# Machine-learning estimates for real and hypothetical materials (not calculations)

When the neutral O vacancy in tetragonal Cu10MnW4O20 (space group I4/mmm) (O-rich) is calculated with ML-r²SCAN, the defect formation energy is 3.32 eV.

When the neutral La vacancy in orthorhombic LaSc6Zn3Si9Ge (space group Cmmm) (La-rich) is calculated with ML-r²SCAN, the defect formation energy is 4.10 eV.

We ran ML-r²SCAN on the neutral Si vacancy in trigonal SiO2 (space group P3_121) (Si-rich) and found that its defect formation energy is 15.17 eV.

We ran ML-r²SCAN on the neutral Zr vacancy in tetragonal ordered Zr0.5Ti1.5Ge (space group I4mm) (Zr-rich) and found that its defect formation energy is 3.36 eV.

We ran ML-r²SCAN on the neutral Mn vacancy in monoclinic MnIn2AlS6 (space group C2/c) (Mn-rich) and found that its defect formation energy is 3.95 eV.

When the neutral O vacancy in monoclinic Sr2YNbO6 (space group C2/m) (O-rich) is calculated with ML-r²SCAN, the defect formation energy is 6.75 eV.

When the neutral O vacancy in orthorhombic Al4CrGaO9 (space group Imm2) (O-rich) is calculated with ML-r²SCAN, the defect formation energy is 5.60 eV.

When the neutral N vacancy in monoclinic Sr3MnC8N14 (space group Cc) (N-rich) is calculated with ML-r²SCAN, the defect formation energy is 1.56 eV.

We ran ML-r²SCAN on a neutral Pd vacancy in MnPd14Ti (space group Cmmm) (Pd-rich) and found that its defect formation energy is 1.15 eV.

When a neutral O vacancy in PbIn6Sn(BO3)8 (space group R-3) (O-rich) is calculated with ML-r²SCAN, the defect formation energy is 5.12 eV.

We ran ML-r²SCAN on the neutral Au vacancy in orthorhombic Ba3Sn3Ge2Bi2Au12 (space group Amm2) (Au-rich) and found that its defect formation energy is 0.33 eV.

We ran ML-r²SCAN on a neutral B vacancy in Ni6BP2 (space group P-6) (B-rich) and found that its defect formation energy is 0.58 eV.

When the neutral O vacancy in triclinic Zn2PbZrO6 (space group P-1) (O-rich) is calculated with ML-r²SCAN, the defect formation energy is 1.98 eV.

We ran ML-r²SCAN on the neutral Mo vacancy in rhombohedral MoGa12Al6 (space group R-3) (Mo-rich) and found that its defect formation energy is 1.66 eV.

When the neutral Rh vacancy in cubic SrTiSi24Ni9Rh4 (space group Pm-3m) (Rh-rich) is calculated with ML-r²SCAN, the defect formation energy is 3.08 eV.

We ran ML-r²SCAN on the neutral S vacancy in orthorhombic In7SiS5 (space group Cmcm) (S-rich) and found that its defect formation energy is 1.80 eV.